Properties predicted by machine learning for materials that may not exist (not simulated directly)

CuTiO2(TeO3) (space group P21/c) by ML-r²SCAN shifted to the HSE06 gap → refractive index n in the crystallographic c direction at λ = 589 nm 2.22
orthorhombic SnCa2PdSe4 (space group Cmcm) by ML-r²SCAN+rVV10 shifted to the HSE06 gap → refractive index n in the crystallographic c direction at λ = 589 nm 3.37
CaMnGa2O6 (space group R3) by ML-r²SCAN+U shifted to the HSE06 gap → refractive index n in the crystallographic c direction at λ = 589 nm 2.18
orthorhombic RbAgMnSe2 (space group Cmme) by ML-r²SCAN+rVV10 shifted to the HSE06 gap → refractive index n in the crystallographic c direction at λ = 589 nm 2.55
tetragonal AgMgPS4 (space group I-4) by ML-r²SCAN+rVV10 shifted to the HSE06 gap → refractive index n in the crystallographic c direction at λ = 589 nm 2.23
HgPdF5 (space group C2/c) by ML-r²SCAN shifted to the HSE06 gap → refractive index n in the crystallographic c direction at λ = 589 nm 2.63
tetragonal Ga2SbAs (space group P-4m2) by ML-r²SCAN+rVV10 shifted to the HSE06 gap → refractive index n in the crystallographic c direction at λ = 589 nm 4.24
hexagonal AcF3 (space group P6_3/m) by ML-r²SCAN+rVV10 shifted to the HSE06 gap → refractive index n in the crystallographic c direction at λ = 589 nm 1.56
orthorhombic Ba2HgSe3 (space group Pnma) by ML-r²SCAN+rVV10 shifted to the HSE06 gap → refractive index n in the crystallographic c direction at λ = 589 nm 2.84
orthorhombic YCuSnTeSe2 (space group Cmcm) by ML-r²SCAN+rVV10 shifted to the HSE06 gap → refractive index n in the crystallographic c direction at λ = 589 nm 4.37
orthorhombic Na4SnI6 (space group Cmcm) by ML-r²SCAN shifted to the HSE06 gap → refractive index n in the crystallographic c direction at λ = 589 nm 2.22
Ac2HfN3H (space group Immm) by ML-r²SCAN shifted to the HSE06 gap → refractive index n in the crystallographic c direction at λ = 589 nm 3.04
rhombohedral TiB31CN31 (space group R3m) by ML-r²SCAN shifted to the HSE06 gap → refractive index n in the crystallographic c direction at λ = 589 nm 2.15
hexagonal Na3Sb7AuS3O10 (space group P6_3) by ML-r²SCAN shifted to the HSE06 gap → refractive index n in the crystallographic c direction at λ = 589 nm 2.43
hexagonal Li8TiS6 (space group P6_3cm) by ML-r²SCAN+rVV10 shifted to the HSE06 gap → refractive index n in the crystallographic c direction at λ = 589 nm 2.13
rhombohedral CuAl2V3Se8 (space group R3m) by ML-r²SCAN shifted to the HSE06 gap → refractive index n in the crystallographic c direction at λ = 589 nm 3.04